* Cs$_{4}$Cd$_{3}$AgAu$_{4}$Se$_{8}$ (space group Pbcn, no. 60): ML-r²SCAN+rVV10 shifted to the HSE06 gap refractive index for 589 nm light polarised parallel to the c-axis 2.59
* Fr$_{2}$CsNiF$_{6}$ (space group I4/mmm, no. 139): ML-r²SCAN+U shifted to the HSE06 gap refractive index for 589 nm light polarised parallel to the c-axis 1.58
* CrV3O9 (space group P63/mmc): ML-r²SCAN shifted to the HSE06 gap refractive index for 589 nm light polarised parallel to the c-axis 2.21
* HgNiF4 (space group I41/a): ML-r²SCAN shifted to the HSE06 gap refractive index for 589 nm light polarised parallel to the c-axis 1.72
* AgNiPS4 (space group P42/mnm): ML-r²SCAN+rVV10 shifted to the HSE06 gap refractive index for 589 nm light polarised parallel to the c-axis 2.52
* Pb$_{3}$Sb$_{2}$Se$_{2}$S$_{4}$ (space group R$\bar{3}$m, no. 166): ML-r²SCAN+rVV10 shifted to the HSE06 gap refractive index for 589 nm light polarised parallel to the c-axis 5.11
* Rb$_{3}$HgCl$_{5}$ (space group I4/mcm, no. 140): ML-r²SCAN shifted to the HSE06 gap with spin–orbit coupling refractive index for 589 nm light polarised parallel to the c-axis 1.73
* WCr2Si6 (space group C222): ML-r²SCAN shifted to the HSE06 gap refractive index for 589 nm light polarised parallel to the c-axis 5.64